Estimated by a model fitted to DFT

1. BaNb₄O₆(100) (P4/mmm)/YPt₃(100) (Pm-3m) stack: ML-estimated r2SCAN+rVV10 work of separation (WoS) 4.06 J m⁻²